Surrogate-model predictions for possibly hypothetical materials (not first-principles results):

* Ba2 Cr4 Ra1 Sc2 Te12 [P21/m, No. 11], at 300 K: ML-r²SCAN isotopically pure κph 1.0 W/(m K)
* Hg1 Te3 Zn2 [Fdd2, No. 43], temperature: 300: ML-r²SCAN average lattice thermal conductivity κL at room temperature without isotope scattering (Boltzmann transport equation, r2SCAN) 1.5 W/(m K)
* La2 Nb2 O12 Sr1 W1 [C2, No. 5]: ML-r²SCAN average lattice thermal conductivity κL at room temperature without isotope scattering (Boltzmann transport equation, r2SCAN) 2.1 W/(m K)
* B6 Ba7 O18 Ti1 [R-3, No. 148], at 300 K: ML-r²SCAN isotopically pure κph 1.1 W/(m K)
* Ag1 Fe1 O5 Sb1 Y1 [Pm, No. 6]: ML-r²SCAN average lattice thermal conductivity κL at room temperature without isotope scattering (Boltzmann transport equation, r2SCAN) 3.1 W/(m K)
* Mg2 O7 S2 [P-1, No. 2], at 300 K: ML-r²SCAN isotopically pure κph 3.2 W/(m K)
* ordered Al0.4Ga0.6Tl2I3.6Cl5.4 [P1, No. 1], temperature: 300: ML-r²SCAN average lattice thermal conductivity κL at room temperature without isotope scattering (Boltzmann transport equation, r2SCAN) 0.24 W/(m K)
* Sr3SiO [Pnma], at 300 K: ML-r²SCAN+rVV10 isotopically pure κph 2.6 W/(m K)
* Cl6 Pd1 Ti1 [R-3, No. 148], at 300 K: ML-r²SCAN isotopically pure κph 1.9 W/(m K)
* Cs2 F10 Ni3 Rb2 [I4/mmm, No. 139], at 300 K: ML-r²SCAN+U isotopically pure κph 2.1 W/(m K)
* Ag3 Al1 P2 [Cmc21, No. 36]: ML-r²SCAN+rVV10 average lattice thermal conductivity κL at room temperature without isotope scattering (Boltzmann transport equation, r2SCAN) 0.7 W/(m K)
* Ba4 Bi2 O9 [P-1, No. 2], at 300 K: ML-r²SCAN isotopically pure κph 0.8 W/(m K)
* Ba3InS4Br [I4/mcm], at 300 K: ML-r²SCAN+rVV10 isotopically pure κph 0.7 W/(m K)
* Rb2Cr2O7 [C2/c]: ML-r²SCAN average lattice thermal conductivity κL at room temperature without isotope scattering (Boltzmann transport equation, r2SCAN) 0.6 W/(m K)
* sodium metagermanate [Cmc21, No. 36]: ML-r²SCAN average lattice thermal conductivity κL at room temperature without isotope scattering (Boltzmann transport equation, r2SCAN) 5 W/(m K)
* Ag6Sn10Cl4O15 [Pnma]: ML-r²SCAN+rVV10 average lattice thermal conductivity κL at room temperature without isotope scattering (Boltzmann transport equation, r2SCAN) 0.9 W/(m K)